Surrogate-model predictions

ML-predicted r²SCAN+rVV10 predicts that P63/mmc ZrNi3(10-10) on P4/nmm PrOI(001) (remark: this method failed a lab check: work of separation) has a work of separation of 0.6 J/m².